These calculated values have been blurred a little, so none is exact

approximate HSE run on 4H-carborundum in No. 186, interstitial tungsten diffusion, net charge 0 finished: Em in the (0 0 1) plane = 3.19 eV